Surrogate-model predictions

Ta2O5 (100)/CaCO3 (10-11) | ML-predicted r2SCAN+rVV10 | work of separation: 1.1 J/m²
Fe (111)/Rh (100) | ML-predicted r2SCAN+rVV10 | work of separation: 4.6 J/m²
TiN (100)/FeNi (001) | ML-predicted r2SCAN+rVV10 | work of separation: 3 J/m²
Ga2O3 (0001) (corundum type) with a Pd (111) overlayer | ML-predicted r2SCAN+rVV10 (remark: this method failed a lab check: a work of adhesion's change between two substrates) | work of separation: 1.4 J/m²
zircon-type ZrSiO4 (101) with a CuAu (101) overlayer | ML-predicted r2SCAN+rVV10 (remark: this method failed a lab check: a work of adhesion's change between two substrates) | work of separation: 1 J/m²
P63/mmc Nd(0001) on I4/m Nb5Se4(110) | ML-predicted r2SCAN+rVV10 | work of separation: 1.9 J/m²
MoP (0001)/ZnTe (111)A | ML-predicted r2SCAN+rVV10 (remark: this method failed a lab check: work of separation) | work of separation: 2.3 J/m²
PtTe2 (0001)/MnPt (110) | ML-predicted r2SCAN+rVV10 | work of separation: 1.7 J/m²
fcc Co (100)/LaP (100) | ML-predicted r2SCAN+rVV10 (remark: this method failed a lab check: work of separation) | work of separation: 2.2 J/m²
YCu5 (10-10)/BaZnO2 (0001) | ML-predicted r2SCAN+rVV10 (remark: this method failed a lab check: work of separation) | work of separation: 1.8 J/m²
Ni(111) on B-ended ReB2(0001) (rhenium diboride structure) | ML-predicted r2SCAN+rVV10 (remark: this method has passed no lab check, and failed one on pairs that react) | work of separation: 4.2 J/m²
NbRh3 (110)/SrSnO3 (010) | ML-predicted r2SCAN+rVV10 (remark: this method failed a lab check: work of separation) | work of separation: 2.9 J/m²